| Formula | Symmetry | System | Functional | Remark | Result |
|---|---|---|---|---|---|
| Zr3Au on Si(100) | - | - | ML-r2SCAN with HSE06 band edges | this method failed a lab check | electron barrier 0.2 eV |
| Mg1 Rh1 Sn2 | P21/c | (100) slab | ML-r²SCAN | - | work function 4.1 eV |
| amorphous SiBAlON (18.2 at.% Si, 10.5 at.% B, 10.1 at.% Al, 49 at.% O and 12.2 at.% N) | - | - | ML-r2SCAN+rVV10 | a learned potential made the glass | density 2.4 g/cm³ |
| Bi2 In4 Sn3 | C2/m | - | ML-PBEsol + spin-orbit coupling | - | phonon-limited resistivity at 300 K 33 μΩ cm |
| AlSb (aluminium antimonide) | P42/mnm | - | ML-HSE06 | - | estimated band gap 1.5 eV |
| Rb2SnBr6 (rubidium hexabromostannate(IV)) | Fm-3m | - | ML-r2SCAN+rVV10 | - | bulk modulus 16 GPa |
| Ba1 Mg1 O5 Tb2 | P1 | at 300 kelvin | ML-r²SCAN | - | isotopically pure lattice thermal conductivity 2.9 W/(m K) |
| RbSCN | Pnma | C vacancy | ML-r2SCAN+rVV10 with HSE06 band edges | further charges may be stable | transition level above valence band (0/-1) 3.8 eV |
| amorphous Si68Sr19Zr13 oxynitride with 79% N | - | - | ML-r2SCAN with HSE06's shift | a learned potential made the glass; this method failed a lab check | estimated Tauc gap 3.5 eV |
| LuNbO4 | Pmn21 | - | an ML model of an optimally tuned hybrid with spin-orbit coupling | - | estimated band gap 5.5 eV |
| B23 C18 N23 | Cm | - | ML-r2SCAN, without spin-orbit coupling, over all directions | - | mean electron mass 0.7 m_e |
| ordered ScHf0.75Zr0.25 | C2/m | - | ML-r²SCAN | - | estimated band gap 0.0 eV |
| Ga(010)–C40-structured TaSi2(0001) interface | - | - | ML-r2SCAN+rVV10 | this method failed a lab check | work of separation 2.5 J/m² |
| amorphous SiLaON (27.7 at.% Si, 9.2 at.% La, 50.4 at.% O and 12.6 at.% N) | - | - | ML-HSE06 | a learned potential made the glass | estimated gap with tail states 4.7 eV |
| Ca3 P2 Pd1 | Pnma | (112) slab | ML-r²SCAN | - | ionization energy 3.0 eV |
| O9 V2 Zn4 | P21 | Ni incorporated on the vanadium sublattice (Ni_V) | an ML model of the study of a defect (r2SCAN, against HSE06's band edges) | further charges may be stable | defect's formation energy in mid-gap, under the growth that favours it 3.0 eV |